Estimates, from a fitted model

Hint: HIr0.5Pd0.5 has an ML-estimated T_m of 1000 K.
For the model, orthorhombic Na3Se20 [Cmmm] gets an ML-estimated melting temperature of 552 K.